Estimates, from a fitted model

# room-temperature ML-estimated formation enthalpy for Ba3 Ir5 Yb1
value = '-0.38 eV/atom'